Values estimated by a neural network for possibly hypothetical materials (not simulated directly)

When the ML MoSSe (Se side down)/TaN(100) interface is calculated with ML-r2SCAN+rVV10, the unrelaxed interfacial cleavage energy is 1.24 J m⁻².
When Nb2Te3 (P63/mmc) is calculated with ML-r2SCAN+rVV10, the B0 is 50.3 GPa.